Neural-network predictions for materials that may not exist (not calculations):

Within ML-r²SCAN+rVV10 and r²SCAN, MgCdTe$_{2}$ (magnesium cadmium telluride) (R3m) is found to have a maximum effective transverse piezoelectric coefficient e$_{31}$,f of 0.134 C/m².

Yb$_{2}$TiO$_{5}$ (ytterbium titanium oxide) (Cmc2$_{1}$) was studied in ML-DFT (r2SCAN), where its maximum effective transverse piezoelectric coefficient e$_{31}$,f equals 0.275 C/m².

Cu$_{2}$MnSnTe$_{4}$ (copper manganese tin telluride) (I-42m) was studied in ML-r²SCAN+rVV10 and r²SCAN, where its maximum effective transverse piezoelectric coefficient e$_{31}$,f equals 0.046 C/m².

MgCaBaSb₂ (Cmc2₁) was studied in ML-r²SCAN+rVV10 and r²SCAN, where its maximum effective transverse piezoelectric coefficient e$_{31}$,f equals 0.44 C/m².

Within ML-r²SCAN and HSE06, Ge$_{2}$MgO$_{7}$Sr$_{2}$ (P-42$_{1}$m) is found to have a maximum effective transverse piezoelectric coefficient e$_{31}$,f of 0.146 C/m².

Within ML-DFT (r2SCAN), Y$_{3}$GaO$_{6}$ (yttrium gallium oxide) (Cmc2$_{1}$) is found to have a maximum effective transverse piezoelectric coefficient e$_{31}$,f of 0.45 C/m².

LaTmSc$_{2}$O$_{6}$ (lanthanum thulium scandium oxide) (Pmc2$_{1}$) was studied in ML-DFT (r2SCAN), where its maximum effective transverse piezoelectric coefficient e$_{31}$,f equals 0.52 C/m².

Within ML-DFT (r2SCAN), ScInO$_{3}$ (scandium indium oxide) (P6$_{3}$cm) is found to have a maximum effective transverse piezoelectric coefficient e$_{31}$,f of 0.271 C/m².